Within ML-r2SCAN+rVV10, C14H12LiN4O4 (space group C2/c) is found to have a me* of 9.3 m₀. Within ML-r2SCAN+rVV10 with HSE06 band edges, orthorhombic ZnSiN2 (010) with a hexagonal Mg (0001) overlayer (remark: this method failed a lab check) is found to have a Schottky barrier height for electrons of 2.23 eV. Within ML-r2SCAN+rVV10 with HSE06 band edges, monolayer PdSe2 in contact with Au (110) (remark: this method failed a lab check) is found to have a Schottky barrier height for electrons of 0.80 eV. Within ML-r2SCAN+U+rVV10, KMnBr2F (space group P4/mmm) is found to have a formation energy of -2.03 eV atom⁻¹. Within ML-r²SCAN, the (101) face of InAlSb2 (space group I-42d) is found to have a specific surface energy of 0.68 J m-2. Within ML-r²SCAN, Mg12Ta3B4Mo4W (space group Pmmn) is found to have a bulk elastic modulus of 88 GPa. Within ML-r2SCAN+rVV10 with HSE06 band edges, monoclinic Ag2GeS3 (010) with a tetragonal Ti5Si4 (100) overlayer (remark: this method failed a lab check) is found to have a Schottky barrier height for electrons of 0.50 eV. ZnSiP2 (space group P-1) was studied in ML-HSE06, where its ion-clamped dielectric constant equals 9.0. NaZnSiF7 (space group Imma) was studied in ML-r²SCAN, where its bulk elastic modulus equals 56 GPa. GaPF6 (space group I23) was studied in ML-r2SCAN0, where its total (electronic + ionic) dielectric constant equals 10.5. Se migration by the vacancy mechanism in HgZn2Se3 (space group Cmc21) (charge: -2, path: the easiest) was studied in ML-r2SCAN+rVV10 on a learned potential's paths, where its migration energy ΔEm equals 1.10 eV. a film of orthorhombic Cu2HgSiSe4 (010) on rhombohedral YOF (01-12), lattice match 2 was studied in ML-r2SCAN+rVV10 with HSE06 band edges, where its hole barrier from Cu2HgSiSe4 into YOF equals 2.67 eV. BaNbFe4B5 (space group P-1) was studied in ML-r²SCAN, where its bulk elastic modulus equals 121 GPa. Within ML-r²SCAN, BaZnS2 (space group Cmcm) (300 K) is found to have a lattice thermal conductivity without isotope scattering of 1.87 W/m·K. Within ML-r²SCAN, silicon yttrium scandium oxynitride glass (Si0.58Y0.3Sc0.12O1.11N0.453) (remark: a learned potential made the glass) is found to have an E_form of -2.70 eV atom⁻¹. a Ga3Ca/a-ZrO2 gate stack was studied in ML-r²SCAN (remark: a learned potential made the glass; this method failed a lab check), where its effective workfunction Φ_eff equals 3.57 eV. Rb3(SeH)Se (space group P21/c) was studied in ML-r2SCAN+rVV10, where its shear modulus equals 6.0 GPa. UFe4Pd8 (space group I4/mmm) was studied in ML-GGA-PBEsol, where its electrical resistivity at 300 K equals 23.4 micro-ohm cm. Within ML-r²SCAN, LaNi3 on BeTe(001) is found to have an interface energy E_int of -0.82 J m-2. the RhTe2/diamond (100) interface was studied in ML-r2SCAN with HSE06 band edges (remark: this method failed a lab check), where its Schottky barrier height for electrons equals 4.16 eV. A neutral Bi-site vacancy (V_Bi) in bismuth orthotantalate (BiTaO4) (space group Cmcm) (Bi-rich growth conditions) was studied in ML-r²SCAN, where its defect formation energy equals 6.09 eV. Mg3FeInN4 (space group P212121) was studied in ML-r²SCAN, where its estimated E_gap equals 1.19 eV. Within ML-RPBE, the (110) face of Si2Sn5Ge3Se12S8 (space group P1) is found to have an E_ads(H) from RPBE of 0.16 eV. Within ML-HSE06, Na4H3Cl (space group R-3m) is found to have an ion-clamped dielectric constant of 2.65. The (100) face of skutterudite CaFe4P12 was studied in an ML model of the study of adsorption in HSE06+D4 (starting from r2SCAN's structures), where its N adsorption energy (HSE06+D4) equals -0.03 eV. Within ML-r²SCAN, Mg2W3O8 (space group Cm) is found to have an effective mass (holes) of 5.3 m₀. Within ML-r2SCAN+rVV10, the (0001) face of V5Mo2 (space group R-3m) is found to have a specific surface energy of 3.29 J m-2. Within ML-r²SCAN, Sr0.77W0.14B0.09Ox glass (remark: a learned potential made the glass) is found to have a dielectric constant κ (static) of 12.8. Within ML-r2SCAN with HSE06's shift, La0.76Hf0.24Ox glass (remark: a learned potential made the glass; this method failed a lab check) is found to have an estimated optical gap E_opt from Tauc extrapolation of 5.13 eV. Within ML-r2SCAN with HSE06 band edges, a substitutional O impurity at the Sb site (O_Sb) in ScNiSb (space group F-43m) (under the most favorable growth conditions for the defect) (remark: further charges may be stable) is found to have a defect formation energy with EF halfway between the VBM and CBM of 5.19 eV. Within an ML model of the study of a defect (r2SCAN+rVV10, against HSE06's band edges), a Cu interstitial defect (Cu_i) in titanium disulphide (TiS2) (space group R-3m) (remark: further charges may be stable) is found to have a defect formation energy at mid-gap under the most favorable growth conditions of 0.17 eV. A substitutional Co impurity at the Pd site (Co_Pd) in PdThSe2 (space group P21/c) was studied in an ML model of the study of a defect (r2SCAN, against HSE06's band edges) (remark: further charges may be stable), where its defect formation energy at mid-gap under the most favorable growth conditions equals 0.60 eV.